# Learned estimates of DFT results

| Crystal | Symmetry | Case | Method | Remark | Result |
|---|---|---|---|---|---|
| CuCdSi3As5 | Fdd2 | (110) surface | an ML model of the study of adsorption in HSE06 (starting from r2SCAN+rVV10's structures) | - | hydrogen adsorption energy calculated with the HSE06 hybrid functional -0.40 eV |
| trigonal SiTe2(10-10)/tetragonal Pb2ZrTiO6(110) [perovskite (100)] | - | - | ML-r2SCAN+rVV10 | this method failed a lab check | interfacial work of separation 0.41 J m⁻² |